Estimates for ideal, clean interfaces

At the ML-r2SCAN+rVV10 level, YCu₅ (101̄0) [P6/mmm] covered by MoP₂ (010) [Cmc2₁] shows a work of separation (WoS) of 2.86 J/m2. According to ML-r2SCAN+rVV10, Ca₄Bi₂O (001) [I4/mmm] covered by Pt₂Ge₃ (201) [Pnma] (remark: this method failed a lab check: work of separation) has a work of separation (WoS) of 1.11 J/m2.